These calculated values have been blurred a little, so none is exact

Within approximate HSE06, substitutional F on the O site adjacent to a vacant O site in tetragonal GeO2 (remark: at or just beyond a band edge in HSE06) is found to have a 0/-1 level relative to the VBM of 3.45 eV.